Machine-learning estimates, not calculations

| Crystal | Space group | System | Method | Remark | Result |
|---|---|---|---|---|---|
| 3C-SiC | - | nearest-neighbor pair of a Fe_i interstitial and a Be atom occupying a C site | ML-estimated HSE06 | - | fixed-charge binding energy (q = +1) 2.79 eV |
| α-Al2O3 | R-3c | Ca on Al's site next to interstitial Na | ML-predicted HSE06 | shallow levels aren't counted | transition level above valence band (+2/+1) 0.37 eV |